Approximate values from a learned model for possibly hypothetical materials:

| crystal | space group | case | method | remark | result |
|---|---|---|---|---|---|
| KGaSiS4 | I-4, #82 | at 300 K | ML-r2SCAN+rVV10 | - | volumetric specific heat at constant volume 1.43 MJ/(m³ K) |
| Zr3Ir2Au3Cd | P4/mmm, #123 | - | ML-r²SCAN | - | ν 0.343 |
| Na2ZnTeS | P3m1 | - | ML-r2SCAN+rVV10 | - | constant-volume specific heat (Cv, 298 K) 0.434 kJ/(kg K) |
| Ba2MoO3(SeO3) | Pbcm | - | ML-DD-r2SCANH with spin-orbit coupling | - | offset of the lowest direct gap above the band gap computed with DD-r²SCANH 0.027 eV |
| MnPSe3 | P21/c | - | ML-r²SCAN | - | ΔE to next VB (same spin) 0.005 eV |
| Ca2Ge3AuAl4 | P-4m2, #115 | - | ML-r²SCAN | - | reflectance at a wavelength of 550 nm 52.1 % |
| K4MgCdSn2 | C2/m, #12 | - | ML-r2SCAN shifted to the HSE06 gap | - | optical absorption edge at 10 μm⁻¹ (direct transitions only) 1.34 eV |
| Hf5Ru6Zn | Immm, #71 | - | ML-r²SCAN | - | optical absorption per unit volume of a small spherical particle in water between 400 and 700 nm 9.5 μm²/μm³ |
| Ba2ScAg5S6 | R3m, #160 | - | ML-r2SCAN+SOC | - | spin splitting of the valence band 0.00 meV |
| Bi2TeO6 | P4_2/mnm, #136 | at 300 K | ML-r2SCAN+U | - | median phonon scattering time for heat-carrying modes 7.0 ps |
| YPd2In3 | P6/mmm | - | ML-r²SCAN | - | highest phonon frequency ω_max 212 1/cm |
| Ba2AgIn7 | P63cm | - | ML-r²SCAN | - | cohesive energy including spin-orbit coupling 2.76 eV atom⁻¹ |
| Na3MgTl4 | I4/mmm, #139 | - | ML-r²SCAN | - | average acoustic velocity 1.39 km s⁻¹ |
| Hf2Co21Ga6 | Fm-3m, #225 | - | ML-r²SCAN | - | Im ε_inter at ħω = 1 eV 42.0 |
| Ag2InBO4 | I-4, #82 | - | ML-r²SCAN | - | max. longitudinal piezo voltage constant g 67 mV m/N |
| Li3Ag4Cd6Al7O20 | I-4, #82 | neutral silver vacancy defect (Vac_Ag) | ML-r2SCAN+rVV10 | - | change in total cell magnetization due to one vacancy 0.575 μB |
| YSr | Cmmm, #65 | - | ML-r²SCAN | - | α_s (opaque sample) 43.7 % |
| Ti4PtGa3 | Pmm2, #25 | - | ML-r²SCAN | - | optical absorption per unit volume of a small spherical particle in water between 400 and 700 nm 15.8 μm²/μm³ |
| TaSiAs | P4/nmm, #129 | - | ML-r²SCAN | - | density of states at the Fermi energy 0.228 per eV per atom |
| Ac3Co13P4O14F15 | R3, #146 | - | ML-r2SCAN+U | - | predicted derivative of the smallest direct gap with respect to ln V 0.61 eV |
| Sc3BiAs2 | Fmmm | - | ML-r2SCAN+rVV10 | - | transverse sound velocity 2.82 km s⁻¹ |
| Ba2LuBiO6 | R-3, #148 | - | ML-r²SCAN | - | predicted minimum vertical band gap in the presence of SOC 2.41 eV |
| CuGaSiTe4 | I-4 | at 300 K | ML-r²SCAN | - | volumetric specific heat at constant volume 1.34 MJ/(m³ K) |
| SrMn(CO3)2 | P-1, #2 | - | ML-HSE06 | - | refractive index 1.660 |
| LaAl2TlIn6I8Cl8 | R-3, #148 | - | ML-r2SCAN+rVV10 | - | electron effective mass m_e* along the c direction 3.3 m_0 |
| Zr2PdPt3Si4 | Cmm2, #35 | - | ML-r²SCAN | probably metallic, and in good metals electrons carry most of the heat | glass limit of κ_lat 0.94 W/(m·K) |
| V2SiSe5 | P2_1/m, #11 | - | ML-r²SCAN | - | integrated IR intensity (strongest peak) 334 km/mol |
| KFeB4O6F3 | P2_1/c, #14 | at 300 K | ML-r2SCAN+U | - | κ_L at 100 nm grain size 1.33 W/(m·K) |
| Ca3Y4Zr8 | C2/m | - | ML-r2SCAN+rVV10 | - | imaginary part of the dielectric function at 633 nm 18.5 |
| Sc5CoIr4 | P4/mmm, #123 | - | ML-r²SCAN | - | Im ε_inter at ħω = 1.5 eV 25.9 |
| LaY4 | Imma, #74 | - | ML-r²SCAN | - | Im ε_inter at ħω = 1.25 eV 28.8 |
| Zn4TeS3 | R3m, #160 | - | ML-r²SCAN | - | maximum k_t² 0.24 % |